Rough figures, taken from calculations and perturbed at random

- HfO2, +2 state of Be in interstitial configuration, monoclinic: approximate HSE06 diffusion barrier (along [0 0 1]) 0.91 eV
- diamond cubic Si (space group Fd-3m), C_Si-C_i pair: approximate HSE06 0/-1 thermodynamic level below the CBM 0.02 eV